Task: estimate the ML-r2SCAN with HSE06's shift result for amorphous silicon tungsten oxide (W/(Si+W) = 0.11) (remark: a learned potential made the glass; this method failed a lab check).
Answer: predicted Tauc optical gap 5.17 eV

Task: estimate the ML-r2SCAN+rVV10 result for S$_4$SnSr$_2$ (Pnma).
Answer: predicted VBM–CBM gap 2.84 eV

Task: estimate the ML-r2SCAN with HSE06 band edges result for interstitial S in Bi2SO5 (P-1) (in the growth that favours it most) (remark: further charges may be stable).
Answer: midgap formation energy 3.18 eV

Task: estimate the ML-r2SCAN, quasi-harmonic to first order result for Zn6Au5Ge3N14 (P3).
Answer: r²SCAN orientation-averaged coefficient of linear thermal expansion at 300 K 6.0 ppm/K

Q: What does ML-r2SCAN+rVV10 with HSE06 band edges give for R-3m KDyS2(10-14) on Pnma Sb2S3(100) (remark: 4f levels left out)?
A: The valence-band edge of KDyS$_2$ above that of Sb$_2$S$_3$ is -0.01 eV.

Q: What does ML-r2SCAN+rVV10 with HSE06 band edges give for monolayer BiOI contacted by TiC(100) (remark: this method failed a lab check)?
A: The n-type Schottky barrier height is -0.18 eV.

Q: What does ML-r2SCAN meta-GGA give for CaDy$_6$Hf$_3$O$_{22}$Se$_2$ (P$\bar{1}$) (remark: without LO-TO splitting)?
A: The ω$_{max}$(Γ) is 780 cm-1.

Q: What does ML-DFT (PBEsol) give for Y2Mg36Ga7Co2Sn7 (C2/m)?
A: The enthalpy of formation is -0.17 eV/atom.

Q: What does an ML model of the study of adsorption in HSE06 (starting from r2SCAN's structures) give for the (0001) facet of MgTi$_5$ (P$\bar{6}$2m)?
A: The E$_{ads}$ of CO (HSE06) is -3.41 eV.

Q: What does ML-r2SCAN meta-GGA give for the (001) facet of gadolinium copper oxide (I4/mmm)?
A: The workfunction is 5.98 eV.

Q: What does ML-r2SCAN+rVV10 give for the (102) facet of As$_4$Ga$_2$HgSi (I$\bar{4}$2m)?
A: The specific surface energy is 0.74 J m-2.

Task: estimate the ML-r2SCAN meta-GGA result for K2CeSeO6 (Fm-3m).
Answer: hole effective mass 2.31 m_0

Task: estimate the ML-r2SCAN meta-GGA result for O$_7$Tl$_3$W (Cmcm).
Answer: predicted VBM–CBM gap 0.00 eV

Q: What does ML-r2SCAN with HSE06's shift give for amorphous silicon boron germanium oxide (B/(Si+B+Ge) = 0.14, Ge/(Si+B+Ge) = 0.08) (remark: a learned potential made the glass; this method failed a lab check)?
A: The predicted Tauc optical gap is 6.83 eV.

Task: estimate the ML-r2SCAN meta-GGA result for 3C-SiC(001) with a Sc$_3$In overlayer.
Answer: energy per unit interface area 1.02 J m-2

Task: estimate the ML-r2SCAN+rVV10 result for AlSb$_5$Sn$_4$ (R3m).
Answer: electron effective mass m* 0.30 m_0

Q: What does ML-r2SCAN+rVV10 give for the (112) facet of As$_2$AuY (I4/mmm)?
A: The workfunction is 4.35 eV.

Task: estimate the ML-r2SCAN+rVV10 result for monolayer MoSe$_2$ contacted by Bi(0001).
Answer: W$_{ad}$ (unrelaxed) 0.29 J m-2

Task: estimate the ML-r2SCAN meta-GGA result for the (102) facet of K$_2$NaNbO$_4$ (I$\bar{4}$) (from the bulk band edges).
Answer: VBM depth below vacuum 5.02 eV

Q: What does ML-r2SCAN meta-GGA give for YMg2Co4Al (R-3m)?
A: The enthalpy of formation is -0.01 eV/atom.

Task: estimate the ML-r2SCAN+rVV10 result for Sb(0001) bonded to ZnGa$_2$O$_4$(001) (spinel structure) (remark: this method failed a lab check).
Answer: work of separation 0.48 J m-2

Q: What does ML-r2SCAN+rVV10 give for Ag2GeSe2O (Cmc21)?
A: The elastic shear modulus is 11.2 GPa.

Task: estimate the ML-r2SCAN+rVV10 result for Co(0001) bonded to B-terminated ScB$_2$(0001) (aluminium diboride structure) (remark: this method failed a lab check).
Answer: work of separation 5.35 J m-2

Q: What does an ML model of a learned potential give for amorphous Si–As–Sb–Se (11 at.% Si, 14 at.% As, 50 at.% Sb and 25 at.% Se)?
A: The specific mass is 5.16 g/cm^3.